Machine-learning estimates for possibly hypothetical materials (not calculations)

monolayer WSSe (S side down)/Al(111) interface by ML-r2SCAN+rVV10 with HSE06 band edges (remark: this method failed a lab check) -> electron injection barrier 0.4 eV
monolayer SnSe₂/TaC(100) interface by ML-r2SCAN+rVV10 with HSE06 band edges (remark: this method failed a lab check) -> electron injection barrier 0.0 eV
monolayer SnS/IrTe₂ interface by ML-r2SCAN+rVV10 with HSE06 band edges (remark: this method failed a lab check) -> electron injection barrier 1.5 eV
monolayer ZrNCl on NiSi2(110) by ML-r2SCAN+rVV10 with HSE06 band edges (remark: this method failed a lab check) -> electron injection barrier 0.3 eV
monolayer BiOBr on HfTe2 by ML-r2SCAN+rVV10 with HSE06 band edges (remark: this method failed a lab check) -> electron injection barrier 0.0 eV
monolayer arsenene/HfN(100) interface by ML-r2SCAN+rVV10 with HSE06 band edges (remark: this method failed a lab check) -> electron injection barrier 0.4 eV
monolayer SnS₂/V(110) interface by ML-r2SCAN+rVV10 with HSE06 band edges (remark: this method failed a lab check) -> electron injection barrier 1.0 eV
monolayer SnO on IrTe2 by ML-r2SCAN+rVV10 with HSE06 band edges (remark: this method failed a lab check) -> electron injection barrier 2.3 eV